tetragonal Ga7CuBa2 (P-4m2) / ML-r2SCAN / intraband plasma frequency: 4.2 eV